Estimates for ideal, clean interfaces

{"compound": "film of Cu2CdSiTe4(103) (I-42m) on Rb2ZnCl4(001) (Pnma)", "method": "ML-r2SCAN+rVV10", "work of separation [J m-2]": 0.29}
{"compound": "film of SiO2(001) (P41212) on Ar(110) (Fm-3m)", "method": "ML-r2SCAN+rVV10", "work of separation [J m-2]": 0.11}